# Surrogate-model predictions for real and hypothetical materials (not simulated directly)

[ML-r²SCAN] Ba₂In₃Sn (space group Cm): visible light transmission (VLT) through a 10 nm film = 20 %
[ML-r²SCAN] DyGa7Si24Ni28Ir (space group P-6m2): visible light transmission (VLT) through a 10 nm film = 25 %
[ML-r2SCAN+rVV10] VCo2Te6 (space group P-31m): visible light transmission (VLT) through a 10 nm film = 24 %
[ML-r²SCAN] HfTaWB₂ (space group P4₂/mnm): visible light transmission (VLT) through a 10 nm film = 22 %